* lead thiosilicate (Pb$_{2}$SiS$_{4}$) (space group P2$_{1}$/c, monoclinic): ML-r2SCAN+rVV10 (remark: without LO-TO splitting) highest optical phonon frequency at Γ 544 1/cm
* RbNa2Mo2BrO7 (space group C2/c): ML-r2SCAN (remark: without LO-TO splitting) highest optical phonon frequency at Γ 950 1/cm
* Sr$_{15}$Ca$_{5}$B$_{2}$Au$_{6}$O$_{32}$ (space group I$\bar{4}$2d, tetragonal): ML-r2SCAN (remark: without LO-TO splitting) highest optical phonon frequency at Γ 919 1/cm
* Pd5PbSb (space group P4/mmm): ML-r2SCAN (remark: without LO-TO splitting) highest optical phonon frequency at Γ 197 1/cm
* TaMoSi (space group Pnnm, orthorhombic): ML-r2SCAN (remark: without LO-TO splitting) highest optical phonon frequency at Γ 446 1/cm
* AgVO2 (space group P63/mmc): ML-r2SCAN+U (remark: without LO-TO splitting) highest optical phonon frequency at Γ 699 1/cm
* Mg$_{4}$Sn$_{4}$Sb$_{7}$As (space group Cc, monoclinic): ML-r2SCAN+rVV10 (remark: without LO-TO splitting) highest optical phonon frequency at Γ 283 1/cm
* K$_{2}$NaNpO$_{4}$ (space group P2/m, monoclinic): ML-r2SCAN (remark: without LO-TO splitting) highest optical phonon frequency at Γ 591 1/cm
* SrLu$_{2}$Al$_{5}$C$_{2}$N$_{3}$O$_{3}$ (space group P$\bar{1}$, triclinic): ML-r2SCAN (remark: without LO-TO splitting) highest optical phonon frequency at Γ 874 1/cm
* K3Na3Gd3Sc3Se4S8 (space group C2/c): ML-r2SCAN+rVV10 (remark: without LO-TO splitting) highest optical phonon frequency at Γ 329 1/cm
* Sr$_{4}$ScMoO$_{8}$ (space group P2/m, monoclinic): ML-r2SCAN+U (remark: without LO-TO splitting) highest optical phonon frequency at Γ 788 1/cm
* Tm2Mo2ClO8F (space group P-1): ML-r2SCAN (remark: without LO-TO splitting) highest optical phonon frequency at Γ 995 1/cm
* NbFePtGa (space group F$\bar{4}$3m, cubic): ML-r2SCAN (remark: without LO-TO splitting) highest optical phonon frequency at Γ 220 1/cm
* HfBe$_{2}$ZnF$_{10}$ (space group P2$_{1}$/c, monoclinic): ML-r2SCAN (remark: without LO-TO splitting) highest optical phonon frequency at Γ 928 1/cm
* Sr$_{5}$Ho$_{8}$Mg$_{4}$O$_{21}$ (space group Ima2, orthorhombic): ML-r2SCAN+U (remark: without LO-TO splitting) highest optical phonon frequency at Γ 720 1/cm
* HgCd$_{4}$Si$_{5}$As$_{10}$ (space group C2/m, monoclinic): ML-r2SCANh (remark: without LO-TO splitting) highest optical phonon frequency at Γ 421 1/cm